{"compound": "orthorhombic Zn6Mn3MgY", "space_group": "No. 63", "method": "ML-r2SCAN", "ratio of absorption cross-section to particle volume for a small sphere suspended in water at wavelengths of 400 to 700 nm [μm²/μm³]": 16.0}
{"compound": "orthorhombic In6Sb9Te25Pd20", "space_group": "No. 31", "method": "ML-r²SCAN+rVV10", "ratio of absorption cross-section to particle volume for a small sphere suspended in water at wavelengths of 400 to 700 nm [μm²/μm³]": 13.6}
{"compound": "orthorhombic Ag21Fe7Hf16P24", "space_group": "No. 59", "method": "ML-r2SCAN", "ratio of absorption cross-section to particle volume for a small sphere suspended in water at wavelengths of 400 to 700 nm [μm²/μm³]": 13.2}
{"compound": "cubic Al3MgBa", "space_group": "No. 221", "method": "ML-r2SCAN", "ratio of absorption cross-section to particle volume for a small sphere suspended in water at wavelengths of 400 to 700 nm [μm²/μm³]": 11.9}
{"compound": "orthorhombic W3Ge7", "space_group": "No. 63", "method": "ML-r2SCAN", "ratio of absorption cross-section to particle volume for a small sphere suspended in water at wavelengths of 400 to 700 nm [μm²/μm³]": 6.39}
{"compound": "tetragonal GaPtRhMn", "space_group": "No. 119", "method": "ML-r2SCAN", "ratio of absorption cross-section to particle volume for a small sphere suspended in water at wavelengths of 400 to 700 nm [μm²/μm³]": 11.4}
{"compound": "orthorhombic Cu5MgB2", "space_group": "No. 71", "method": "ML-r2SCAN", "ratio of absorption cross-section to particle volume for a small sphere suspended in water at wavelengths of 400 to 700 nm [μm²/μm³]": 23.4}
{"compound": "tetragonal Rh2YCa", "space_group": "No. 123", "method": "ML-r2SCAN", "ratio of absorption cross-section to particle volume for a small sphere suspended in water at wavelengths of 400 to 700 nm [μm²/μm³]": 27.2}
{"compound": "cubic SnAgYCa", "space_group": "No. 216", "method": "ML-r2SCAN", "ratio of absorption cross-section to particle volume for a small sphere suspended in water at wavelengths of 400 to 700 nm [μm²/μm³]": 15.6}
{"compound": "Sc4GaAl3", "space_group": "R3", "method": "ML-r2SCAN", "ratio of absorption cross-section to particle volume for a small sphere suspended in water at wavelengths of 400 to 700 nm [μm²/μm³]": 15.3}
{"compound": "monoclinic TiGaSe3", "space_group": "No. 11", "method": "ML-r²SCAN+rVV10", "ratio of absorption cross-section to particle volume for a small sphere suspended in water at wavelengths of 400 to 700 nm [μm²/μm³]": 9.3}
{"compound": "La2Tl5Sn3", "space_group": "P-4m2", "method": "ML-r2SCAN", "ratio of absorption cross-section to particle volume for a small sphere suspended in water at wavelengths of 400 to 700 nm [μm²/μm³]": 13.6}
{"compound": "hexagonal Mn6GeBi2", "space_group": "No. 189", "method": "ML-r2SCAN", "ratio of absorption cross-section to particle volume for a small sphere suspended in water at wavelengths of 400 to 700 nm [μm²/μm³]": 15.6}
{"compound": "tetragonal GaNi4Ag3Sr2", "space_group": "No. 115", "method": "ML-r2SCAN", "ratio of absorption cross-section to particle volume for a small sphere suspended in water at wavelengths of 400 to 700 nm [μm²/μm³]": 22.8}
{"compound": "orthorhombic IrRuNiTa", "space_group": "No. 47", "method": "ML-r2SCAN", "ratio of absorption cross-section to particle volume for a small sphere suspended in water at wavelengths of 400 to 700 nm [μm²/μm³]": 7.07}
{"compound": "Zr4Al5Y2", "space_group": "P2/m", "method": "ML-r2SCAN", "ratio of absorption cross-section to particle volume for a small sphere suspended in water at wavelengths of 400 to 700 nm [μm²/μm³]": 14.1}